Estimated by a model fitted to DFT

surrogate HSE06 gives the La-on-Si substitution and Re on the Si sublattice side by side in β-Si3N4 (remark: shallow levels aren't counted) a transition level below conduction band (-2/-3) of 0.19 eV.

ML-HSE06 gives the 1NN complex of the Hf-on-Al substitution with the Li-on-Al substitution in θ-Al2O3 (remark: shallow levels aren't counted) an energy of the +1/0 transition below the conduction band bottom of 5.91 eV.

ML-HSE06 predicts that the Li interstitial in the first coordination shell of a single Na interstitial in zinc-blende GaAs in F-43m (remark: shallow levels aren't counted) has a charge transition level (+2/0) below the conduction band minimum of 0.11 eV.

surrogate HSE06 predicts that Li on Ga's site next to interstitial N in wurtzite GaN in P63mc (remark: shallow levels aren't counted) has an energy of the 0/-1 transition below the conduction band bottom of 1.62 eV.

ML-estimated HSE06 gives a nearest-neighbor pair of S in place of one Ge atom and substitutional Co on the Ge sublattice in diamond-cubic Ge (remark: shallow levels aren't counted) an energy of the +1/0 transition below the conduction band bottom of 0.2 eV.

ML-HSE06 predicts that Ca substituting for In and Mn at a site normally held by In on neighbouring sites in bixbyite In2O3 in Ia-3 (remark: shallow levels aren't counted) has a ε(+2/+1) measured down from the conduction band edge of 2.53 eV.

surrogate HSE06 gives a nearest-neighbor pair of a S_O substitution and molybdenum substituting for gallium in beta-Ga2O3 in C2/m (remark: shallow levels aren't counted) an energy of the +2/+1 transition below the conduction band bottom of 2.21 eV.

ML-predicted HSE06 gives a N_O substitution paired with interstitial Ni in rock-salt MgO (remark: shallow levels aren't counted) a ε(0/-1) measured down from the conduction band edge of 1.69 eV.

ML-HSE06 predicts that Ga at a La site paired with a Na atom at an interstitial site in hexagonal La2O3 in P-3m1 (remark: shallow levels aren't counted) has a distance of the +1/-1 level below the conduction band of 1.09 eV.

ML-HSE06 predicts that a defect pair of vanadium in an interstitial position and a Se-on-O substitution in low quartz (SiO2) (remark: shallow levels aren't counted) has a (2+/1+) level's depth below the conduction band minimum of 4.64 eV.

surrogate HSE06 predicts that the Li-on-B substitution and one H atom in an interstitial position side by side in zinc-blende BAs (remark: shallow levels aren't counted) has a transition level below conduction band (+1/0) of 1.77 eV.

ML-HSE06 gives a complex of rhenium in place of one hafnium atom and a H_i interstitial in HfZrO4 in Pc (an ordered alloy) (remark: shallow levels aren't counted) a charge transition level (+1/0) below the conduction band minimum of 1.76 eV.

estimated HSE06 gives Cl substituting for C next to Sn substituting for Si in 4H-SiC in P63mc (remark: shallow levels aren't counted) a +2/+1 thermodynamic level below the CBM of 1.16 eV.

estimated HSE06 gives the 1NN complex of Na at a site normally held by In with Lu substituting for In in zinc-blende InP in F-43m (remark: shallow levels aren't counted) a E_C − ε(0/-1) of 1.13 eV.

surrogate HSE06 gives B on Zn's site next to a vacancy of Se in sphalerite ZnSe (remark: shallow levels aren't counted) a +3/+1 level below the conduction band minimum of 1.4 eV.

surrogate HSE06 predicts that P on O's site next to interstitial H in rhombohedral LaAlO3 in R-3c (remark: shallow levels aren't counted) has a distance of the +4/+2 level below the conduction band of 3.68 eV.

ML-estimated HSE06 gives Pt substituting for Si beside Ba substituting for Si in silicon (remark: shallow levels aren't counted) a E_C − ε(+2/+1) of 1.03 eV.

ML-predicted HSE06 gives the nearest-neighbour configuration of one C atom in an interstitial position and Re substituting for W in 2H-WSe2 (remark: shallow levels aren't counted) a E_C − ε(+2/+1) of 1.16 eV.

estimated HSE06 gives Re at a Mo site next to a K atom at an interstitial site in 2H-MoS2 in P63/mmc (remark: shallow levels aren't counted) a +2/+1 transition level relative to the CBM (downward) of 0.81 eV.

ML-estimated HSE06 predicts that the Mo_Sc substitutional defect with substitutional In on the Sc site as its nearest neighbour in bixbyite Sc2O3 (remark: shallow levels aren't counted) has a charge transition level (-1/-2) below the conduction band minimum of 0.31 eV.

ML-HSE06 gives the first-neighbour pair formed by a single Ti atom replacing Zn and one I atom in place of a host O atom in B4 ZnO (remark: shallow levels aren't counted) a +2/+1 level below the conduction band minimum of 0.18 eV.